Q: What does ML-DFT-r2SCAN give for Sc₂Fe₃Co in #63?
A: The plasma frequency is 3.14 eV.

Task: estimate the ML-DFT-r2SCAN result for Ti6RhPd in Cmmm.
Answer: plasma frequency 3.18 eV